Estimated by a model fitted to DFT

hafnon (HfSiO4), In on Si's site next to Zr on Si's site by ML-predicted HSE06 -> reaction energy gain for In_Si(0) + Zr_Si(0) → In_Si–Zr_Si(0) 0.11 eV